Surrogate-model predictions

Q: What does estimated r2SCAN+rVV10 give for B20 PdGa (111) on top of bcc Nb (110)?
A: The ideal work of separation is 3.6 J/m2.

Task: estimate the estimated r2SCAN+rVV10 result for orthorhombic Cu$_2$GeTe$_3$ (010) on top of tetragonal AgGaSe$_2$ (101) (remark: this method failed a lab check: work of separation).
Answer: ideal work of separation 0.4 J/m2

Task: estimate the estimated r2SCAN+rVV10 result for Fm-3m Au(111) on I-42d CuGaS2(110) (remark: this method failed a lab check: work of separation).
Answer: ideal work of separation 0.9 J/m2

Task: estimate the estimated r2SCAN+rVV10 result for tetragonal TiGa$_3$ (001) on top of corundum-type Mg$_4$Nb$_2$O$_9$ (0001) (remark: this method failed a lab check: work of separation).
Answer: ideal work of separation 0.8 J/m2